| crystal | theory | ΔE_v (film relative to the substrate) [eV] |
|---|---|---|
| Bi12SiO20(110)/InP(110) heterojunction | ML-r²SCAN+rVV10 with HSE06 band edges | -1.28 |
| CaMg2Bi2(10-11)/CuAlTe2(110) heterojunction, coincidence cell 2 | ML-r²SCAN+rVV10 with HSE06 band edges | 1.01 |